{"formula": "Hf4HgN2(010) slab", "sg": "Cmcm, #63", "xc": "ML-DFT-r2SCAN", "work function [eV]": 4.29}